Machine-learning estimates, not calculations

Crystal	Space group	System	Theory	Result
HfO2	Pca21	Sn_Hf substitutional defect directly beside Ca substituting for Hf	ML-HSE06	binding energy (positive if they attract) (between neutral defects) 0.37 eV
alpha-Al2O3	-	P_Al-Cl_i pair	surrogate HSE06	binding energy at E_F = mid-gap 1.5 eV